Machine-learning estimates, not calculations

ferroelectric orthorhombic HfO2, complex of a sodium-for-hafnium substitution and nickel in an interstitial position
functional: ML-estimated HSE06
pairing energy (energy cost of separating the pair) for Na_Hf[-3] + Ni_i[0] ⇌ (Na_Hf-Ni_i)[-3]: 0.75 eV

hexagonal GaN, complex of cobalt in an interstitial position and hydrogen in an interstitial position
functional: estimated HSE06
pairing energy (energy cost of separating the pair) for Fermi level in the middle of the gap: -0.02 eV